YSi2N3 (space group Pba2) / ML-r2SCAN (remark: without LO-TO splitting) / top zone-centre optical mode 1014 cm⁻¹